Machine-learning estimates, not calculations

Within ML-predicted r2SCAN+rVV10, the titanium(0001)–niobium nitride (001) interface (remark: this method has passed no lab check, and failed one on pairs that react) is found to have a work of separation of 3.61 J/m².
P-3m1 silicon ditelluride (01-11) on Fm-3m iridium(110) was studied in ML-predicted r2SCAN+rVV10, where its work of separation equals 3.34 J/m².
C2/m HgCdO2(010) on I4/mmm OsAl2(001) was studied in ML-predicted r2SCAN+rVV10, where its work of separation equals 2.63 J/m².
Within ML-predicted r2SCAN+rVV10, R-3m Ba3As2O8(01-12) on Pnma lanthanum chromite (001) is found to have a work of separation of 1.18 J/m².
I4/mmm MoSi2(110) on I-4 Ni3P(110) was studied in ML-predicted r2SCAN+rVV10, where its work of separation equals 3.14 J/m².
Pm-3m ScPt3(110) on I4_1md niobium phosphide (101) was studied in ML-predicted r2SCAN+rVV10, where its work of separation equals 3.87 J/m².
Within ML-predicted r2SCAN+rVV10, I4_1md tantalum phosphide (103) on Cmcm tantalum monoboride (010) is found to have a work of separation of 4.89 J/m².
Within ML-predicted r2SCAN+rVV10, Pm-3m ZrIr3(100) on Fd-3m YPt2(110) is found to have a work of separation of 3.85 J/m².
Within ML-predicted r2SCAN+rVV10, the aluminum(001)–B-terminated niobium diboride (0001) interface (remark: this method has passed no lab check, and failed one on pairs that react) is found to have a work of separation of 2.75 J/m².
Within ML-predicted r2SCAN+rVV10, Pnma Ru2Si(100) on Pm-3m potassium zinc fluoride (110) (remark: this method failed a lab check: work of separation) is found to have a work of separation of 0.92 J/m².
I-42d silica(110) on R-3m Sb2Te2Se(0001) was studied in ML-predicted r2SCAN+rVV10, where its work of separation equals 0.51 J/m².
Fd-3m ZrMo2(111) on Pnma iron carbide (110) was studied in ML-predicted r2SCAN+rVV10, where its work of separation equals 4.79 J/m².
Fm-3m lead(111) on P6_3/mmc nickel arsenide (10-11) was studied in ML-predicted r2SCAN+rVV10, where its work of separation equals 1.73 J/m².
Fm-3m ThN(100) on Pmc21 AlGaN2(010) [wurtzite (10-10)] was studied in ML-predicted r2SCAN+rVV10 (remark: this method failed a lab check: work of separation), where its work of separation equals 2 J/m².
Pm-3m Sc3InN(100) on P4/nmm PaAs2(001) was studied in ML-predicted r2SCAN+rVV10, where its work of separation equals 1.89 J/m².
Within ML-predicted r2SCAN+rVV10, Cmcm scandium monogermanide (001) on P6_3/mmc magnesium(10-10) is found to have a work of separation of 1.53 J/m².
P6_3/mmc vanadium phosphide (10-10) on P4/mbm Nb3Si2(100) was studied in ML-predicted r2SCAN+rVV10, where its work of separation equals 3.17 J/m².
Cmcm FeAl6(100) on P63/mmc NiAs(10-10) was studied in ML-predicted r2SCAN+rVV10, where its work of separation equals 2.23 J/m².
Fm-3m Co2FeAl(110) on C2/m titanium monoxide (201) was studied in ML-predicted r2SCAN+rVV10, where its work of separation equals 3.07 J/m².
Within ML-predicted r2SCAN+rVV10, Fm-3m copper(111) on P4/nmm bismuth oxyfluoride (001) (remark: this method failed a lab check: work of separation) is found to have a work of separation of 0.72 J/m².
P6_3/mmc Ti2AlC(0001) on R-3m TlErS2(0001) was studied in ML-predicted r2SCAN+rVV10 (remark: this method failed a lab check: work of separation), where its work of separation equals 1.39 J/m².
Within ML-predicted r2SCAN+rVV10, Immm V3B4(001) on P6_3/mmc lithium peroxide (0001) (remark: this method failed a lab check: work of separation) is found to have a work of separation of 4.42 J/m².
Within ML-predicted r2SCAN+rVV10, F-43m zinc telluride (111)A on Immm cesium peroxide (010) is found to have a work of separation of 0.66 J/m².
the magnesium(0001)–Ti-terminated Ti2AlC(0001) interface was studied in ML-predicted r2SCAN+rVV10 (remark: this method has passed no lab check, and failed one on pairs that react), where its work of separation equals 2.65 J/m².
Within ML-predicted r2SCAN+rVV10, Pa-3 ruthenium ditelluride (111) on Fm-3m potassium sulfide (111) is found to have a work of separation of 0.41 J/m².
Within ML-predicted r2SCAN+rVV10, Re(0001) on Ti-ended Ti2SnC(0001) (211 MAX structure) (remark: this method has passed no lab check, and failed one on pairs that react) is found to have a work of separation of 5.24 J/m².
Within ML-predicted r2SCAN+rVV10, P6_3/mmc nickel antimonide (10-10) on P6_3/mmc magnesium(0001) is found to have a work of separation of 1.36 J/m².
Within ML-predicted r2SCAN+rVV10, Pm-3m ruthenium aluminide (100) on Im-3m potassium(100) is found to have a work of separation of 1.43 J/m².
Within ML-predicted r2SCAN+rVV10, I4_1/amd titanium dioxide (101) on Pn-3m cuprous oxide (110) is found to have a work of separation of 1.12 J/m².
Within ML-predicted r2SCAN+rVV10, Pm-3m HoHg(110) on Pca2_1 hafnium oxide (110) (remark: this method failed a lab check: work of separation) is found to have a work of separation of 2.58 J/m².
Pm-3m CoGa(110) on I4_122 cadmium diarsenide (100) was studied in ML-predicted r2SCAN+rVV10 (remark: this method failed a lab check: work of separation), where its work of separation equals 1.54 J/m².
Within ML-predicted r2SCAN+rVV10, I4/mmm Mn2Au(001) on I4/mcm tribarium silicate (001) (remark: this method failed a lab check: work of separation) is found to have a work of separation of 0.93 J/m².